Estimated by a model fitted to DFT

4H-SiC, nearest-neighbor pair of In on the C site and F at a Si site by ML-predicted HSE06 (remark: shallow levels aren't counted) => 0/-1 level below the conduction band minimum 0.85 eV
alpha-Al2O3, Ga on Al's site next to N on O's site by estimated HSE06 (remark: shallow levels aren't counted) => transition level below conduction band (+4/+3) 8 eV
wurtzite AlN, complex of the In_Al substitutional defect and C on the N sublattice at nearest-neighbour separation by surrogate HSE06 (remark: shallow levels aren't counted) => charge transition level (+3/+1) below the conduction band minimum 5.12 eV